Machine-learning estimates, not calculations

* tetragonal GeO2(100)/monoclinic InTaO4(11-1): estimated r2SCAN+rVV10 ideal work of separation 0.69 J m-2
* hexagonal Co(10-10)/rhombohedral RbHoSe2(11-20): estimated r2SCAN+rVV10 (remark: this method failed a lab check: work of separation) ideal work of separation 1.43 J m-2
* cubic Ge(111)/tetragonal La2O2Te(101): estimated r2SCAN+rVV10 ideal work of separation 0.68 J m-2
* hexagonal C(0001)/B1 LaBi(100): estimated r2SCAN+rVV10 ideal work of separation 0.25 J m-2
* fcc Cu(100)/hexagonal NbSe2(0001): estimated r2SCAN+rVV10 ideal work of separation 1.62 J m-2
* B1 KF(100)/orthorhombic perovskite KNbO3(100): estimated r2SCAN+rVV10 ideal work of separation 0.3 J m-2
* tetragonal NbAs(001)/rhombohedral IrF3(10-11): estimated r2SCAN+rVV10 (remark: this method failed a lab check: work of separation) ideal work of separation 3.96 J m-2
* P63/mmc Ti3Al(0001) on Pm-3m BaMoO3(110): estimated r2SCAN+rVV10 ideal work of separation 2.97 J m-2
* D0a Cu3Al(100)/orthorhombic GeSe(100): estimated r2SCAN+rVV10 (remark: this method failed a lab check: work of separation) ideal work of separation 0.96 J m-2
* cubic ScS(100)/B1 LiF(100): estimated r2SCAN+rVV10 (remark: this method failed a lab check: work of separation) ideal work of separation 0.33 J m-2
* CrB-type TaB(111)/orthorhombic Cr3C2(001): estimated r2SCAN+rVV10 ideal work of separation 4.88 J m-2
* cubic BP(111)B/2H delafossite AgAlO2(10-10): estimated r2SCAN+rVV10 ideal work of separation 1.04 J m-2
* Fd-3m CoAl2O4(100) on P4/nmm LaOF(001): estimated r2SCAN+rVV10 ideal work of separation 2.78 J m-2
* L12 Ni3Si(100)/orthorhombic MoO3(100): estimated r2SCAN+rVV10 (remark: this method failed a lab check: work of separation) ideal work of separation 1.67 J m-2
* C49 ZrSi2(001)/cubic MgPd(110): estimated r2SCAN+rVV10 ideal work of separation 2.45 J m-2
* Pnma LaInO3(001) on Fm-3m SrF2(110): estimated r2SCAN+rVV10 ideal work of separation 1.06 J m-2
* delafossite PtCoO2(0001)/hexagonal WN(10-10): estimated r2SCAN+rVV10 ideal work of separation 3.93 J m-2
* tetragonal TiAl3(101)/orthorhombic PtGe2(101): estimated r2SCAN+rVV10 ideal work of separation 2.94 J m-2
* cubic Ir(111)/orthorhombic LaAsTe(100): estimated r2SCAN+rVV10 (remark: this method failed a lab check: work of separation) ideal work of separation 2.11 J m-2
* trigonal Ta2C(0001)/cubic Cu3Au(100): estimated r2SCAN+rVV10 ideal work of separation 4.74 J m-2
* tetragonal RuIn3(101)/cubic Y2Ti2O7(110): estimated r2SCAN+rVV10 ideal work of separation 1.12 J m-2
* cubic GaN(110)/double perovskite Ca3WO6(010): estimated r2SCAN+rVV10 ideal work of separation 1.92 J m-2
* Pm-3m NdHg(100) on R-3c LaCuO3(10-14): estimated r2SCAN+rVV10 ideal work of separation 5.4 J m-2
* hexagonal Hf5Si3(0001)/InSe(0001) [P6_3/mmc]: estimated r2SCAN+rVV10 (remark: this method failed a lab check: work of separation) ideal work of separation 2.29 J m-2
* Pm-3m Fe4N(111) on Pnnm OsSb2(110): estimated r2SCAN+rVV10 (remark: this method failed a lab check: work of separation) ideal work of separation 2.66 J m-2
* cubic TiC(100)/B2 PrCd(100): estimated r2SCAN+rVV10 ideal work of separation 2.15 J m-2
* Pnma Cr3C2(001) on Fm-3m Ir(111): estimated r2SCAN+rVV10 ideal work of separation 5.45 J m-2
* cubic TiRu(100)/monoclinic Nb2O5(001): estimated r2SCAN+rVV10 (remark: this method failed a lab check: work of separation) ideal work of separation 3.06 J m-2
* oP10-CrB4(101)/tetragonal InGaP2(100) [zincblende (110)]: estimated r2SCAN+rVV10 (remark: this method failed a lab check: work of separation) ideal work of separation 1.64 J m-2
* orthorhombic BaAg2(011)/hexagonal Ti2GaC(10-10): estimated r2SCAN+rVV10 ideal work of separation 1.17 J m-2
* hexagonal Hf(10-10)/cubic ZrC(100): estimated r2SCAN+rVV10 ideal work of separation 3.58 J m-2
* Pm-3m YbIn(110) on F-43m YNiSb(100): estimated r2SCAN+rVV10 (remark: this method failed a lab check: work of separation) ideal work of separation 1.87 J m-2